Q: What does ML-DFT-HSE06 give for Ca_H in C2H8CuMoN2O4 in P21/c, no. 14 (remark: further charges may be stable)?
A: The (1+/0) donor level above the valence band is 2.2 eV.

Task: estimate the ML-r2SCAN+rVV10 with HSE06 band edges result for the MoGe2(100)/Ba3Nb2O8(01-12) interface (remark: this method failed a lab check).
Answer: n-SBH 2.2 eV

Q: What does ML-DFT-r2SCAN give for Ir2MnW in P4/mmm, no. 123?
A: The orientation-averaged linear expansion coefficient α(300 K) is 7 ×10⁻⁶ K⁻¹.

Task: estimate the ML-DFT-r2SCAN result for Ga4Ni5Nb in P4/mmm, no. 123.
Answer: shear modulus 60 GPa

Task: estimate the ML-r2SCAN+rVV10 result for K2SbTe6Pd5 in P422, no. 89.
Answer: enthalpy of formation -0.5 eV per atom

Q: What does ML-DFT-r2SCAN give for S in Ir at 500 K?
A: The grain boundary segregation free energy is -1.9 eV.

Q: What does ML-DFT-HSE06 give for ZrRh2NiO6 in P21, no. 4?
A: The high-frequency dielectric constant is 6.7.

Task: estimate the ML-DFT-r2SCAN result for InPt5Mn2 in Pbam, no. 55.
Answer: estimated E_g 0.0 eV